Predictions of a model fitted to DFT

[ML-HSE06 + spin-orbit coupling] AlAs0.5625P0.4375/In0.625Al0.375As0.5625P0.4375, coherently strained to (001)-oriented In0.4375Al0.5625As (remark: this method failed a lab check): electron barrier from the first layer into the second = 0.14 eV
[ML-HSE06 + spin-orbit coupling] In0.1875Al0.8125As/GaAs0.25P0.75, coherently strained to (001)-oriented In0.175Ga0.825As (remark: this method failed a lab check): electron barrier from the first layer into the second = -0.19 eV
[ML-HSE06 + spin-orbit coupling] InP0.875Sb0.125/In0.375Al0.625As0.75P0.25 on AlAs0.375Sb0.625(001) (remark: this method failed a lab check): electron barrier from the first layer into the second = 0.55 eV
[ML-HSE06 + spin-orbit coupling] In0.25Al0.75As/In0.625Al0.375As, coherently strained to (001)-oriented InAs (remark: this method failed a lab check): electron barrier from the first layer into the second = -0.44 eV